# Values estimated by a neural network

Sc6Mn2CdO12(331) surface (Fd-3m, No. 227), from the bulk band edges by ML-r2SCAN -> ionization potential 4.53 eV
glassy Sr0.63Ti0.37O0.91N0.3 by ML-r²SCAN+rVV10 (remark: a learned potential made the glass) -> Young's modulus 66 GPa